{"formula": "ZnTiO3(0001)/PtGe2(110) junction, coincidence cell 2", "xc": "ML-r2SCAN+rVV10", "remark": "this method failed a lab check", "work of separation [J/m²]": 0.99}
{"formula": "TiPtGe(100)/ZrS2(0001) junction", "xc": "ML-r2SCAN+rVV10", "remark": "this method failed a lab check", "work of separation [J/m²]": 1.21}
{"formula": "HfSiS(001)/ScF3(100) junction", "xc": "ML-r2SCAN+rVV10", "remark": "this method failed a lab check", "work of separation [J/m²]": 0.29}
{"formula": "Fm-3m Cu(111) on Pmc21 AlInN2(010) [wurtzite (10-10)]", "xc": "ML-r2SCAN+rVV10", "remark": "this method failed a lab check", "work of separation [J/m²]": 2.22}